Surrogate-model predictions

[estimated r2SCAN+rVV10] cubic Nb₃Ge(111)/cubic HoTl(100): work of separation = 3.26 J/m²
[estimated r2SCAN+rVV10] P63/mmc Ta2AlC(0001) on P-62m Yb3Si5(10-11): work of separation = 3.71 J/m²